Surrogate-model predictions

- cubic V3Sb(100)/tetragonal Ti5Si4(001) junction: ML-predicted r²SCAN+rVV10 work of separation (WoS) 4.7 J/m2
- Al(001) on Hf-ended SrHfO3(101) (orthorhombic perovskite structure): ML-predicted r²SCAN+rVV10 (remark: this method failed a lab check: a work of adhesion's change between two substrates) interfacial cleavage energy 1.5 J/m2
- Ag(111)/Bi2O3(−101) interface: ML-predicted r²SCAN+rVV10 (remark: this method failed a lab check: a work of adhesion's change between two substrates) interfacial cleavage energy 0.8 J/m2
- rhombohedral RbNdO2(0001)/hexagonal ZnS(10-10) junction: ML-predicted r²SCAN+rVV10 work of separation (WoS) 0.4 J/m2
- I4/mmm In(110) on P-31c Ti3O(0001): ML-predicted r²SCAN+rVV10 work of separation (WoS) 2.7 J/m2
- bcc Ta(110)/orthorhombic Cr3C2(100) junction: ML-predicted r²SCAN+rVV10 work of separation (WoS) 5.2 J/m2
- bcc Mo(110)/orthorhombic LaAsTe(100) junction: ML-predicted r²SCAN+rVV10 (remark: this method failed a lab check: work of separation) work of separation (WoS) 2.1 J/m2
- hexagonal WC(10-10)/monoclinic TiS3(10-1) junction: ML-predicted r²SCAN+rVV10 (remark: this method failed a lab check: work of separation) work of separation (WoS) 1.1 J/m2
- 413 MAX phase AlTi4N3(0001)/tetragonal TiSb2(110) junction: ML-predicted r²SCAN+rVV10 work of separation (WoS) 3.4 J/m2
- orthorhombic Pd3S(110)/orthorhombic Rb2ZnCl4(010) junction: ML-predicted r²SCAN+rVV10 (remark: this method failed a lab check: work of separation) work of separation (WoS) 0.6 J/m2
- trigonal Ni2In3(01-11)/cubic SrS(100) junction: ML-predicted r²SCAN+rVV10 (remark: this method failed a lab check: work of separation) work of separation (WoS) 0.6 J/m2
- P6/mmm YGa2(10-11) on Pnma BaCu2Se2(100): ML-predicted r²SCAN+rVV10 (remark: this method failed a lab check: work of separation) work of separation (WoS) 2 J/m2
- C15 MgCu2(111)/rhombohedral SnSb2Te4(0001) junction: ML-predicted r²SCAN+rVV10 (remark: this method failed a lab check: work of separation) work of separation (WoS) 1.2 J/m2
- Ti(0001) on SrVO3(110) (cubic perovskite structure): ML-predicted r²SCAN+rVV10 (remark: this method has passed no lab check, and failed one on pairs that react) interfacial cleavage energy 3.4 J/m2
- tetragonal BaWO4(001)/orthorhombic K2PtS2(011) junction: ML-predicted r²SCAN+rVV10 work of separation (WoS) 0.5 J/m2
- α-Pt2Si(100)/cubic ZnAl2O4(100) junction: ML-predicted r²SCAN+rVV10 (remark: this method failed a lab check: work of separation) work of separation (WoS) 1.6 J/m2